| crystal | space group | functional | static dielectric constant ε_0 |
|---|---|---|---|
| orthorhombic Ca3RuO5 | P212121 | ML-r2SCAN | 15 |
| monoclinic Mn8Te3SeS3O | P21/c | ML-r2SCAN | 15 |
| TmCuO2 | Pnnm | ML-r2SCAN+U | 13 |
| tetragonal CsBa2CO4F | I4/mcm | ML-r2SCAN | 12 |
| elpasolite Rb2NaBiF6 | - | ML-r2SCAN | 10 |
| tetragonal BaInAlTe4 | P4/nbm | ML-r2SCAN and r2SCAN+rVV10 | 10 |
| tetragonal Li2InGaS4 | I-4 | ML-r2SCAN | 8 |
| KIn(SeO3)2 | Pnma | ML-r2SCAN0 | 8 |
| La2ScAlW2O12 | Cm | ML-r2SCAN | 20 |
| SrLaRbTe3 | Cmcm | ML-r2SCAN and r2SCAN+rVV10 | 12 |
| tetragonal MgZn3C4N8 | P-4m2 | ML-r2SCAN | 7 |
| tetragonal Cd2GeSiAs4 | I-4 | ML-HSE06 | 14 |